Machine-learning estimates, not calculations

With ML-estimated HSE06, we obtain for Ag on Hf's site next to In on Hf's site in monoclinic HfO2 [P21/c] a binding energy ((Ag(Hf)-In(Hf))^-3 from Ag(Hf)^-2 + In(Hf)^-1, energy cost of separating the pair) of -0.17 eV.